Machine-learning estimates, not calculations

| compound | symmetry | system | functional | remark | result |
|---|---|---|---|---|---|
| monoclinic HfO2 | P21/c | Fe on Hf's site next to interstitial H | estimated HSE | - | pairing energy ((Fe_Hf-H_i)[+] formed from Fe_Hf[0] + H_i[+], isolated defects minus complex) 0.32 eV |
| bixbyite indium(III) oxide | - | fluorine–beryllium complex (F_O–Be_In) | surrogate HSE | shallow levels aren't counted | ε(+/0) − Ev 0.75 eV |
| ZnTe (zinc telluride) | No. 216 | hydrogen–calcium complex (H_i–Ca_Zn) | ML-HSE | - | pairing energy (n-type limit, EF = Ec, isolated defects minus complex) 0.19 eV |
| anatase TiO2 | I41/amd | Sb on Ti's site next to a vacancy of O | ML-estimated HSE | - | pairing energy (EF = Ev + Eg/2, isolated defects minus complex) -0.14 eV |
| zinc-blende cadmium telluride | - | indium interstitial migration, q = +3 | surrogate r²SCAN | - | migration barrier 1.04 eV |
| beta-Ga2O3 | C2/m | Re on Ga's site next to Zn on Ga's site | ML-predicted HSE | - | pairing energy (Fermi level at the host's own trapped hole's level, isolated defects minus complex) 0.38 eV |
| zinc-blende gallium antimonide | - | titanium interstitial migration, q = +1 | ML-predicted r²SCAN | - | migration barrier 1.19 eV |
| beta-Si3N4 | P63/m | Be on Si's site next to P on Si's site | ML-estimated HSE | - | pairing energy (p-type limit, EF = Ev, isolated defects minus complex) 0.4 eV |
| cubic yttria | No. 206 | sulfur–germanium complex (S_O–Ge_Y) | estimated HSE | shallow levels aren't counted | ε(2-/3-) − Ev 5.22 eV |
| 4H-silicon carbide | No. 186 | tin–scandium complex (Sn_C–Sc_Si) | ML-predicted HSE | - | pairing energy ((Sc_Si-Sn_C)[3+] formed from Sc_Si[0] + Sn_C[2+] + h⁺, isolated defects minus complex) 1.53 eV |
| monoclinic ZrO2 | P21/c | Sn on Zr's site next to Y on Zr's site | ML-estimated HSE | shallow levels aren't counted | ε(+/0) − Ev 0.36 eV |
| cuprite copper(I) oxide | - | manganese interstitial migration, q = +2 | estimated r²SCAN | - | migration barrier 0.44 eV |
| alpha-aluminum oxide | No. 167 | vacancy–silver complex (V_O–Ag_Al) | estimated HSE | - | pairing energy (EF = Ev + Eg/2, isolated defects minus complex) 2.51 eV |
| diamond cubic silicon | - | nitrogen–palladium complex (N_i–Pd_Si) | ML-HSE | - | pairing energy ((Pd_Si-N_i)[-] formed from Pd_Si[-] + N_i[0], isolated defects minus complex) 1.5 eV |
| wurtzite GaN | P63mc | F on N's site next to I on N's site | estimated HSE | - | pairing energy ((F_N-I_N)[2+] formed from F_N[0] + I_N[2+], isolated defects minus complex) 1 eV |
| zinc-blende ZnSe | - | carbon interstitial migration, q = 0 | ML-predicted HSE | - | migration barrier 1.19 eV |